Predictions of a model fitted to DFT for real and hypothetical materials:

crystal; method; remark; interfacial work of separation [J/m²]
La₂GeI₂ homobilayer (parent space group 166); ML-r2SCAN+rVV10; this method failed a lab check; 0.197